Estimated by a model fitted to DFT

Pm-3m HoRh(100) on I4/mcm SrS2(001) by surrogate r²SCAN+rVV10 (remark: this method failed a lab check: work of separation) => work of separation 3 J/m²
hexagonal CoSn(101̄0)/rhombohedral SnSb₂Te₄(0001) interface by surrogate r²SCAN+rVV10 (remark: this method failed a lab check: work of separation) => work of separation 1 J/m²
Pb(001) on a MoN(0001) substrate by surrogate r²SCAN+rVV10 (remark: this method has passed no lab check, and failed one on pairs that react) => work of separation 1.4 J/m²
P213 PtAl(110) on P213 OsSi(110) by surrogate r²SCAN+rVV10 (remark: this method failed a lab check: work of separation) => work of separation 4.6 J/m²
cubic YbIn(100)/hexagonal WC(101̄0) interface by surrogate r²SCAN+rVV10 => work of separation 3.1 J/m²
cubic Ac(111)/hexagonal WC(101̄0) interface by surrogate r²SCAN+rVV10 => work of separation 3.5 J/m²
orthorhombic Y₃Ge₄(001)/orthorhombic Ag₃Sn(100) interface by surrogate r²SCAN+rVV10 => work of separation 1.5 J/m²
cubic YNi₂(100)/cubic GaAs(100) interface by surrogate r²SCAN+rVV10 (remark: this method failed a lab check: work of separation) => work of separation 2.6 J/m²
cubic ScAl₃(100)/hexagonal Zr₅Al₃C(101̄0) interface by surrogate r²SCAN+rVV10 => work of separation 3.2 J/m²
tetragonal V₅Si₃(100)/rhombohedral TeO₃(101̄1) interface by surrogate r²SCAN+rVV10 (remark: this method failed a lab check: work of separation) => work of separation 7 J/m²
orthorhombic NiSi(111)/tetragonal RuO₂(110) interface by surrogate r²SCAN+rVV10 => work of separation 2.6 J/m²
orthorhombic PtGe₂(010)/orthorhombic CaH₂(011) interface by surrogate r²SCAN+rVV10 (remark: this method failed a lab check: work of separation) => work of separation 1.3 J/m²